Machine-learning estimates, not calculations

Task: estimate the ML-estimated r2SCAN+rVV10 result for the ScPO₄(100)/TeO₂(110) interface.
Answer: work of separation 0.61 J/m²

Q: What does ML-estimated r2SCAN+rVV10 give for the ZnF₂(100)/LiNbO₂(0001) interface?
A: The work of separation is 0.77 J/m².

Q: What does ML-estimated r2SCAN+rVV10 give for the PrH₂(110)/ZrN(100) interface?
A: The work of separation is 1.38 J/m².

Q: What does ML-estimated r2SCAN+rVV10 give for Fm-3m CsF(100) on I4/mcm SrS2(001)?
A: The work of separation is 0.21 J/m².

Q: What does ML-estimated r2SCAN+rVV10 give for the Al(110)/TiB(101) interface?
A: The work of separation is 3.42 J/m².

Task: estimate the ML-estimated r2SCAN+rVV10 result for Pnma Cr3C(001) on C2/m Ni3Sn4(100).
Answer: work of separation 4.35 J/m²

Task: estimate the ML-estimated r2SCAN+rVV10 result for the KNdTe₂(0001)/TeO₂(110) interface.
Answer: work of separation 0.99 J/m²

Q: What does ML-estimated r2SCAN+rVV10 give for Pbam Y4C5(100) on Pm-3m ZrRu(110)?
A: The work of separation is 2.14 J/m².

Task: estimate the ML-estimated r2SCAN+rVV10 result for the Nb₂GaC(0001)/ZrB₂(101̄1) interface.
Answer: work of separation 4.4 J/m²

Q: What does ML-estimated r2SCAN+rVV10 give for AgMg(110) on Si-ended RuSi(111) (caesium chloride structure) (remark: this method has passed no lab check, and failed one on pairs that react)?
A: The work of separation is 2.22 J/m².

Task: estimate the ML-estimated r2SCAN+rVV10 result for the Ta(110)/TiAl(001) interface.
Answer: work of separation 5.12 J/m²

Task: estimate the ML-estimated r2SCAN+rVV10 result for Pd(111) on YF3(010) (β-YF3 structure) (remark: this method failed a lab check: a work of adhesion's change between two substrates).
Answer: work of separation 0.52 J/m²

Task: estimate the ML-estimated r2SCAN+rVV10 result for Fd-3m ZrW2(111) on P63/mmc Hf(0001).
Answer: work of separation 6.11 J/m²

Q: What does ML-estimated r2SCAN+rVV10 give for P42/mnm RuIn3(101) on I4/mcm BaTe2(112)?
A: The work of separation is 1.31 J/m².

Q: What does ML-estimated r2SCAN+rVV10 give for the V₃B₂(100)/TiAlN₂(001) [rock salt (100)] interface?
A: The work of separation is 4.27 J/m².

Q: What does ML-estimated r2SCAN+rVV10 give for the interface between Tl(0001) and WSi₂(110) (remark: this method has passed no lab check, and failed one on pairs that react)?
A: The work of separation is 1.51 J/m².